At the ML-r²SCAN level, La3Zn (Pnma) (remark: without LO-TO splitting) shows a highest phonon wavenumber at q = 0 (without LO–TO splitting) of 137 1/cm.
At the ML-r²SCAN level, a-C₅₁Hf₄₀Pt₉ (remark: a learned potential made the glass) shows a mass density of 11.91 g/cm3.
According to an ML model of a dielectric-dependent hybrid + spin-orbit coupling, the interface of PbHf₀.₂₅Ti₀.₇₅O₃ with K₀.₅Ag₀.₅Ta₀.₅Nb₀.₅O₃, strained to YScO₃ (001) (remark: this method failed a lab check) has a valence band discontinuity ΔEv (positive if higher in the first layer) of 0.68 eV.
At the ML model of a learned potential level, amorphous Si47Ta36Sr17 oxynitride with 40% N shows a mass density of 5.16 g/cm3.
According to ML-r²SCAN+rVV10, amorphous 58.7La₂O₃–41.3WO₃ (mol%) (remark: a learned potential made the glass) has a mass density of 6.47 g/cm3.
According to ML-G0W0 with spin-orbit coupling, ZnBe₂Se₃ (No. 9) has a predicted bandgap of 4.07 eV.
According to ML-r²SCAN, the (010) surface of AlPO4 (P2/c) has an ionization potential of 8.37 eV.
At the ML-r²SCAN+rVV10 level, K₂NpSe₃ (No. 12) shows a hole effective mass of 9.0 m_0.
At the ML-HSE06 level, PO(AsO4) (P4/n) shows an electronic part of the relative permittivity (εel) of 3.02.
According to ML-r²SCAN, Sc₄SnS₃ (No. 139) has a predicted bandgap of 0.00 eV.
According to ML-r²SCAN+rVV10 with HSE06 band edges, the P2₁/c Pd₇Se₂(001)/R3̄m KLaTe₂(112̄0) interface, fit 2 (remark: this method failed a lab check) has an electron injection barrier of 0.97 eV.
According to ML-HSE06, In6Sn8S19 (P1) has a predicted bandgap of 1.07 eV.